{"formula": "monoclinic B12 O25 Zn8", "sg": "No. 8", "xc": "ML-hybrid DFT (HSE06)", "estimated band gap [eV]": 4.78}
{"formula": "Ti2CuC3", "sg": "P-4m2", "case": "(100) surface", "xc": "an ML model of the study of adsorption in HSE06+D4 (starting from r2SCAN's structures)", "adsorption energy of H by HSE06+D4 [eV]": -1.27}
{"formula": "hexagonal Cu1 S7 Sn1 Tb3", "sg": "No. 173", "case": "As substitutional on S (AsS)", "xc": "ML-r2SCAN with HSE06 band edges", "remark": "further charges may be stable; 4f levels left out", "transition level above valence band (0/-1) [eV]": 1.01}
{"formula": "(210)-oriented cubic Ga1 Pd2 surface", "sg": "No. 225", "xc": "ML-DFT (r2SCAN)", "surface energy [J/m2]": 1.35}